Crystal	Symmetry	Case	Functional	Work function [eV]
Zn2HfSi	Cmcm	(010) surface	ML-r²SCAN	4.32